# Neural-network predictions for known or invented materials

ML-r2SCAN run on ScAu on BP(001) finished: interface energy per unit area = 0.50 J m⁻²
an ML model of a learned potential run on amorphous Si₁₇.₅Ta₁₁.₅Y₂.₉O₆₈.₁ finished: ρ = 4.25 g/cm^3
ML-HSE06+SOC run on Si₀.₈₁₂₅Ge₀.₁₅₆₂₅Sn₀.₀₃₁₂₅/Si₁₋ₓGeₓ (x = 0.65625) heterojunction, coherently strained to (001)-oriented Si₀.₈₇₅Ge₀.₁₂₅ (remark: this method failed a lab check) finished: valence band offset Ev(Si₀.₈₁₂₅Ge₀.₁₅₆₂₅Sn₀.₀₃₁₂₅) − Ev(Si₀.₃₄₃₇₅Ge₀.₆₅₆₂₅) = -0.40 eV
ML-r²SCAN+rVV10 run on film of cubic LaAlO₃(110) on cubic C(111) (remark: this method failed a lab check) finished: W_sep = 3.06 J m⁻²